Surrogate-model predictions

* Pm-3m RuAl(100) on Cmcm ScSi(010): ML-r2SCAN+rVV10 work of separation W_sep 4.37 J/m2
* Pt3Sn(111)/molybdenum disilicide-type WSi2(001) stack: ML-r2SCAN+rVV10 (remark: this method has passed no lab check, and failed one on pairs that react) work of separation W_sep 3.56 J/m2
* film of HfH2(112) on MgWO4(010): ML-r2SCAN+rVV10 (remark: this method failed a lab check: work of separation) work of separation W_sep 1.61 J/m2
* film of TaB2(10-11) on MgAl2C2(0001): ML-r2SCAN+rVV10 (remark: this method failed a lab check: work of separation) work of separation W_sep 1.7 J/m2
* Pm-3m TlBr(110) on Pnma YScO3(100): ML-r2SCAN+rVV10 work of separation W_sep 0.94 J/m2
* Ca(111)/TaN(001) (rock salt type) stack: ML-r2SCAN+rVV10 (remark: this method has passed no lab check, and failed one on pairs that react) work of separation W_sep 1.53 J/m2
* film of Cr(100) on NaYS2(0001): ML-r2SCAN+rVV10 (remark: this method failed a lab check: work of separation) work of separation W_sep 0.45 J/m2
* Pa-3 PtAs2(110) on Cmc21 BaZnF4(010): ML-r2SCAN+rVV10 work of separation W_sep 0.46 J/m2
* film of Pd3Sn(111) on Ba2SnO4(001): ML-r2SCAN+rVV10 (remark: this method failed a lab check: work of separation) work of separation W_sep 0.72 J/m2
* Rh(111) on Al-ended Ta2AlC(0001) (211 MAX structure): ML-r2SCAN+rVV10 (remark: this method has passed no lab check, and failed one on pairs that react) work of separation W_sep 5.15 J/m2
* film of Cu3Sn(001) on TiC(100): ML-r2SCAN+rVV10 work of separation W_sep 1.56 J/m2
* P-62m SrAs(10-10) on P4/nmm CaHI(001): ML-r2SCAN+rVV10 work of separation W_sep 0.33 J/m2
* film of NbSb2(10-1) on Cs2SnCl6(111): ML-r2SCAN+rVV10 (remark: this method failed a lab check: work of separation) work of separation W_sep 0.24 J/m2
* film of ThN(100) on MgS(100): ML-r2SCAN+rVV10 (remark: this method failed a lab check: work of separation) work of separation W_sep 1.66 J/m2
* film of PtGe2(010) on Ti3AlC(100): ML-r2SCAN+rVV10 work of separation W_sep 2.87 J/m2
* Ga(010)/fluorite-type CdF2(110) stack: ML-r2SCAN+rVV10 (remark: this method failed a lab check: a work of adhesion's change between two substrates) work of separation W_sep 1.12 J/m2